- TmTaSe<sub>4</sub>(001) slab (#13), from the bulk band edges: ML-r2SCAN+U (remark: 4f levels left out) ionization potential (IP) 6.1 eV
- CH<sub>3</sub>NH<sub>3</sub>F(0001) slab (#160), from the bulk band edges: ML-HSE ionization potential (IP) 8.3 eV
- RbNbF<sub>6</sub>(0001) slab (#148), from the bulk band edges: ML-HSE ionization potential (IP) 10.9 eV
- Nd2O2(CN2) (P-3m1), (01-11) surface, from the bulk band edges: ML-HSE (remark: 4f levels left out) ionization potential (IP) 6.2 eV
- CH<sub>3</sub>N<sub>5</sub>OCo(100) slab (#57), from the bulk band edges: ML-r2SCAN+rVV10 ionization potential (IP) 5.1 eV
- Mn<sub>2</sub>TiS<sub>4</sub>(010) slab (#65), from the bulk band edges: ML-r²SCAN ionization potential (IP) 5.5 eV
- KTi₂SbO₆(010) surface (Pma2, #28), from the bulk band edges: ML-r²SCAN ionization potential (IP) 5.5 eV
- CuRe<sub>2</sub>O<sub>8</sub>(110) slab (#2), from the bulk band edges: ML-HSE ionization potential (IP) 9.5 eV